Surrogate-model predictions

Calculations on potassium arsenide (0001) grown on aluminum arsenate (0001) with ML-r²SCAN+rVV10 yield a work of separation of 1.58 J m-2.

Calculations on SrMg₂As₂(0001) grown on magnesium titanate (0001) with ML-r²SCAN+rVV10 yield a work of separation of 1.2 J m-2.

With ML-r²SCAN+rVV10, we obtain for a CuPd(110) coating on Al₂SiO₅(001) (remark: this method failed a lab check: a work of adhesion's change between two substrates) a work of separation of 0.91 J m-2.

Calculations on iron(110) grown on hafnium pentatelluride (010) with ML-r²SCAN+rVV10 yield a work of separation of 1.38 J m-2.

Calculations on FeAl₃Si₂(110) grown on NbIr(101) with ML-r²SCAN+rVV10 yield a work of separation of 3.93 J m-2.

With ML-r²SCAN+rVV10, we obtain for TbMg(111) grown on zinc metasilicate (100) (remark: this method failed a lab check: work of separation) a work of separation of 2.99 J m-2.

With ML-r²SCAN+rVV10, we obtain for Pt₃Si(111̄) grown on Co₂FeAl(110) a work of separation of 3.99 J m-2.

Calculations on ScPt(110) grown on tetragonal barium titanate (100) with ML-r²SCAN+rVV10 (remark: this method failed a lab check: work of separation) yield a work of separation of 2.05 J m-2.

Calculations on dicobalt silicide (001) grown on potassium hexachlorostannate (110) with ML-r²SCAN+rVV10 (remark: this method failed a lab check: work of separation) yield a work of separation of 0.95 J m-2.

Calculations on Fm-3m Cu(111) on Pmmn Cu3Al(001) with ML-r²SCAN+rVV10 yield a work of separation of 3.38 J m-2.

Calculations on dinickel germanide (100) grown on PrCd(110) with ML-r²SCAN+rVV10 yield a work of separation of 2.7 J m-2.

Calculations on Mo₅Ge₃(110) grown on gold(110) with ML-r²SCAN+rVV10 yield a work of separation of 3.07 J m-2.

Calculations on niobium ditelluride (101̄) grown on Ba₂OTe(001) with ML-r²SCAN+rVV10 (remark: this method failed a lab check: work of separation) yield a work of separation of 0.36 J m-2.

Calculations on a nickel(001) coating on molybdenum monocarbide (101̄1) with ML-r²SCAN+rVV10 (remark: this method has passed no lab check, and failed one on pairs that react) yield a work of separation of 4.26 J m-2.

Calculations on cadmium tin phosphide (110) grown on Cu₂ZnSiTe₄(110) with ML-r²SCAN+rVV10 yield a work of separation of 0.86 J m-2.

Calculations on Ti₂AlC(0001) grown on NbPd₃(112) with ML-r²SCAN+rVV10 yield a work of separation of 4.57 J m-2.